Predictions of a model fitted to DFT.

crystal & symmetry & case & functional & remark & result \\
\hline
triclinic CaSi$_2$O$_5$ & P-1, no. 2 & F substitutional on O & ML-HSE06 & further charges may be stable & transition level ε(0/1−) measured from the VBM 5.59 eV \\
tetragonal NdHSe & P4/nmm, no. 129 & - & ML-r2SCAN+rVV10 & - & shear modulus 52 GPa \\
CdTe/CdS$_{1-x}$Te$_x$ (x = 0.875) on a (001) CdSe$_{0.625}$Te$_{0.375}$ substrate & - & - & ML-HSE06+SOC & this method failed a lab check & conduction band offset E$_c$(CdS$_{0.125}$Te$_{0.875}$) − E$_c$(CdTe) -0.18 eV \\
KCl(001) (rock salt type) covered by Al$_3$Sc(111) & - & - & ML-r2SCAN+rVV10 & this method failed a lab check & ideal work of separation (W$_{sep}$) 0.31 J/m² \\